These calculated values have been blurred a little, so none is exact

Ni_{i} diffusion in orthorhombic disilicon dinitride oxide in Cmc21, #36 (charge state +1, unpaired electrons: 1) was studied in approximate r²SCAN, where its E_mig along [0 0 1] equals 0.2 eV.

W migration by the vacancy mechanism in Ta in Im-3m (bcc, on Ta's site, paired with a vacancy of Ta) was studied in approximate r²SCAN, where its three-dimensional migration energy equals 1.21 eV.

Within approximate r²SCAN, Zn migration by the interstitial mechanism in LiTaO3 in R3c (rhombohedral, charge +2) is found to have a migration energy barrier Em parallel to the (0 0 1) plane of 1.97 eV.

Within approximate HSE, F migration by the interstitial mechanism in GaAs in F-43m (zinc-blende, charge -1) is found to have a three-dimensional migration energy of 1.33 eV.

S_{i} diffusion in α-quartz silica in P3221, #154 (charge state 0) was studied in approximate r²SCAN, where its E_mig along [0 0 1] equals 0.79 eV.

In migration by the interstitial mechanism in ZnSe in F-43m (zinc-blende, charge +3) was studied in approximate HSE, where its three-dimensional migration energy equals 1.73 eV.

Within approximate r²SCAN, Fe migration by the interstitial mechanism in InP in F-43m (zinc-blende, charge +1, unpaired electrons: 3) (remark: The search reached its limit of time before it had tried every likely hop, so a lower path is likelier than usual) is found to have a three-dimensional migration energy of 0.66 eV.

Within approximate r²SCAN, V_{O}-mediated S_{O} diffusion in anatase titanium dioxide in I41/amd, #141 (charge state +2) is found to have a three-dimensional migration energy of 1.86 eV.

Ru migration by the interstitial mechanism in WS2 in P63/mmc (bulk 2H, charge 0, unpaired electrons: 2) was studied in approximate r²SCAN, where its migration energy barrier Em parallel to the (0 0 1) plane equals 0.44 eV.

W_{i} diffusion in β-gallium oxide in C2/m, #12 (charge state +6) was studied in approximate r²SCAN (remark: r2SCAN's barrier changed by +0.30 eV from the smaller supercell to the larger, so it may not be converged in the cell's size; The r2SCAN search in 90 sites also met a path whose top is at only about 1.7 eV), where its E_mig along [0 1 0] equals 1.8 eV.

Ge_{i} diffusion in θ-alumina in C2/m, #12 (charge state 0) was studied in approximate r²SCAN, where its E_mig along [0 1 0] equals 0.05 eV.

Within approximate HSE, Cl_{i} diffusion in zinc-blende ZnS in F-43m, #216 (charge state +1) is found to have a three-dimensional migration energy of 1.39 eV.

Co_{i} diffusion in bulk 2H-tungsten diselenide in P63/mmc, #194 (charge state 0, unpaired electrons: 1) was studied in approximate r²SCAN (remark: At the lowest form or the saddle a carrier is only weakly bound, and spreads over much of the supercell), where its migration energy barrier Em parallel to the (0 0 1) plane equals 1.27 eV.

O migration by the interstitial mechanism in BN in P63/mmc (hexagonal, charge 0) was studied in approximate r²SCAN, where its migration energy barrier Em parallel to the (0 0 1) plane equals 0.72 eV.

Within approximate r²SCAN, Ni_{i} diffusion in rutile germanium dioxide in P42/mnm, #136 (charge state +2, unpaired electrons: 2) (remark: By the program's test, r2SCAN's top is a crossing of two electronic states, and not a smooth saddle) is found to have an E_mig along [0 0 1] of 1.12 eV.

Na_{i} diffusion in wurtzite gallium nitride in P63mc, #186 (charge state +1) was studied in approximate r²SCAN, where its E_mig along [0 0 1] equals 2.57 eV.

Within approximate r²SCAN, Bi migration by the vacancy mechanism in Ge in Fd-3m (diamond-cubic, on Ge's site, paired with a vacancy of Ge, charge -2, unpaired electrons: 1) (remark: At the lowest form or the saddle a carrier is only weakly bound, and spreads over much of the supercell; The program warned of excitonic_instability at the lowest form or on the highest hop, so an electronic state may not be the lowest) is found to have a three-dimensional migration energy of 1.59 eV.

Hf_{i} diffusion in wurtzite beryllium oxide in P63mc, #186 (charge state +4) was studied in approximate r²SCAN, where its migration energy barrier Em parallel to the (0 0 1) plane equals 2.39 eV.

Within approximate HSE, Fe_{i} diffusion in bulk 2H-molybdenum disulfide in P63/mmc, #194 (charge state 0, unpaired electrons: 2) (remark: By the program's test, r2SCAN's top is a crossing of two electronic states, and not a smooth saddle; In r2SCAN, at the highest saddle, 1.0 electrons are in levels that lie above the host's conduction edge or under 0.15 eV below it, so they may be the host's, and the defect may not hold this charge there) is found to have a migration energy barrier Em parallel to the (0 0 1) plane of 0.09 eV.

Within approximate r²SCAN, Na migration by the interstitial mechanism in GaP in F-43m (zinc-blende, charge +1) is found to have a three-dimensional migration energy of 0.76 eV.

Within approximate HSE, Sb_{i} diffusion in garnet YAG in Ia-3d, #230 (charge state -1) (remark: In r2SCAN a form with the displaced host atom further from the guest, or the host further rearranged, lies up to 0.4 eV below the lowest compact form; The lowest form's or the saddle's largest moves, in the smaller cell and then in HSE06, add up to over 0.8 Å, so HSE06's value is less sure) is found to have a three-dimensional migration energy of 0.77 eV.

Mo_{i} diffusion in tetragonal strontium titanate in I4/mcm, #140 (charge state +6) was studied in approximate HSE (remark: In r2SCAN a form with the displaced host atom further from the guest, or the host further rearranged, lies up to 0.1 eV below the lowest compact form), where its three-dimensional migration energy equals 3.22 eV.

Pt_{i} diffusion in 4H-silicon carbide in P63mc, #186 (charge state 0) was studied in approximate r²SCAN, where its migration energy barrier Em parallel to the (0 0 1) plane equals 1.08 eV.